ML-r2SCAN gives Ho2Si2O7 in P-1 (at 300 K) an isochoric heat capacity Cv of 2.40 MJ/(m³ K).
ML-r2SCAN predicts that Pb4ZrSn3O12 in I4mm (at 300 K) has an isochoric heat capacity Cv of 2.38 MJ/(m³ K).